Estimates for ideal, clean interfaces

At the estimated r²SCAN+rVV10 level, YPt3(110) on a TiSi2(001) [Cmcm] substrate shows an interface separation energy of 4.32 J/m^2.

At the estimated r²SCAN+rVV10 level, La2TiO5(001) on a ZnSe(110) substrate shows an interface separation energy of 1.21 J/m^2.

At the estimated r²SCAN+rVV10 level, P4/nmm TaMoN(001) on R-3m Y2C(0001) shows an interface separation energy of 2.36 J/m^2.

According to estimated r²SCAN+rVV10, LaPb3(111) on a Ba3SnO(111) substrate has an interface separation energy of 1.28 J/m^2.

According to estimated r²SCAN+rVV10, TiRu(110) on a SiGe(110) substrate (remark: this method failed a lab check: work of separation) has an interface separation energy of 3.72 J/m^2.

At the estimated r²SCAN+rVV10 level, NbC(100) on a WSe2(0001) substrate (remark: this method failed a lab check: work of separation) shows an interface separation energy of 0.61 J/m^2.

According to estimated r²SCAN+rVV10, PtSb(10-10) on a RbF(100) substrate (remark: this method failed a lab check: work of separation) has an interface separation energy of 0.23 J/m^2.

According to estimated r²SCAN+rVV10, Pa-3 PdSb2(110) on I-42m Cu2CdSnTe4(001) (remark: this method failed a lab check: work of separation) has an interface separation energy of 0.81 J/m^2.

At the estimated r²SCAN+rVV10 level, SiO2(100) [I-42d] on a Bi2MgO6(100) substrate shows an interface separation energy of 1.73 J/m^2.

At the estimated r²SCAN+rVV10 level, Pt5Se4(001) on a Hf5Al3N(10-10) substrate shows an interface separation energy of 2.68 J/m^2.

At the estimated r²SCAN+rVV10 level, Ni3Sn4(001) on a BaMg2Sb2(0001) substrate (remark: this method failed a lab check: work of separation) shows an interface separation energy of 1 J/m^2.

According to estimated r²SCAN+rVV10, bcc W(110) on a Ba2Bi2O5(100) substrate (remark: this method failed a lab check: work of separation) has an interface separation energy of 1.78 J/m^2.

At the estimated r²SCAN+rVV10 level, P4/nmm SrHCl(001) on Pnnm FeAs2(101) shows an interface separation energy of 0.45 J/m^2.

At the estimated r²SCAN+rVV10 level, Fm-3m DyH2(110) on R-3m RbSmSe2(10-14) (remark: this method failed a lab check: work of separation) shows an interface separation energy of 0.88 J/m^2.

According to estimated r²SCAN+rVV10, Pm-3m AuZn(110) on P63/mmc NbSe2(0001) has an interface separation energy of 0.83 J/m^2.

According to estimated r²SCAN+rVV10, PbCl2(001) on a TiS2(0001) substrate has an interface separation energy of 0.29 J/m^2.

According to estimated r²SCAN+rVV10, Cu(110) on a CuInO2(01-12) substrate (remark: this method failed a lab check: work of separation) has an interface separation energy of 1.51 J/m^2.

According to estimated r²SCAN+rVV10, CaIn2P2(0001) on a Li2Se(111) substrate has an interface separation energy of 0.61 J/m^2.

According to estimated r²SCAN+rVV10, ScAl3(111) on a NiAl(110) substrate has an interface separation energy of 2.75 J/m^2.

According to estimated r²SCAN+rVV10, Bi2O2Se(112) on a Ca3SiO(110) substrate has an interface separation energy of 1.71 J/m^2.

According to estimated r²SCAN+rVV10, Nb3Sn(100) on a HoS(100) substrate has an interface separation energy of 2.08 J/m^2.

According to estimated r²SCAN+rVV10, C2/c Ta6S(100) on P21/m ZrS3(001) (remark: this method failed a lab check: work of separation) has an interface separation energy of 2.59 J/m^2.

At the estimated r²SCAN+rVV10 level, Fm-3m LaMg3(111) on Cmcm SrSn(010) shows an interface separation energy of 1.02 J/m^2.

According to estimated r²SCAN+rVV10, Ti8C5(0001) on a CuTe(001) substrate has an interface separation energy of 2.58 J/m^2.